Surrogate-model predictions

{"compound": "monoclinic ZrO2", "space_group": "P21/c", "system": "vacancy of Zr next to a vacancy of Zr", "method": "ML-predicted HSE06", "remark": "shallow levels aren't counted", "transition level (8−/6−) above Ev [eV]": 2.73}
{"compound": "HfZrO₄", "space_group": "Pc", "system": "Re substituting for Zr adjacent to Mg substituting for Hf, ordered arrangement of the alloy atoms", "method": "ML-predicted HSE06", "remark": "shallow levels aren't counted", "triple acceptor level (3−/2−) above Ev [eV]": 4.85}
{"compound": "4H-SiC", "space_group": "P63mc", "system": "Mg on Si's site next to Se on Si's site", "method": "ML-HSE06", "remark": "shallow levels aren't counted", "donor level (0/1+) above Ev [eV]": 0.42}
{"compound": "tungstenite (WS₂)", "space_group": "P6₃/mmc", "system": "W-site vacancy adjacent to B substituting for W", "method": "estimated HSE06", "remark": "shallow levels aren't counted", "double acceptor level (2−/1−) above Ev [eV]": 0.72}
{"compound": "tetragonal SrTiO₃", "system": "Zr substituting for Ti adjacent to Ag substituting for Sr", "method": "estimated HSE06", "remark": "shallow levels aren't counted", "acceptor level (1−/0) above Ev [eV]": 0.67}
{"compound": "monoclinic HfO₂", "space_group": "P2₁/c", "system": "Co interstitial defect adjacent to B substituting for Hf", "method": "ML-predicted HSE06", "remark": "shallow levels aren't counted", "donor level (0/1+) above Ev [eV]": 3.1}
{"compound": "anatase TiO2", "space_group": "I41/amd", "system": "P on Ti's site next to Y on Ti's site", "method": "estimated HSE06", "remark": "shallow levels aren't counted", "donor level (0/1+) above Ev [eV]": 0.97}
{"compound": "diamond cubic Si", "system": "As substitutional adjacent to an Ag substitutional", "method": "ML-predicted HSE06", "remark": "shallow levels aren't counted", "donor level (0/1+) above Ev [eV]": 0.32}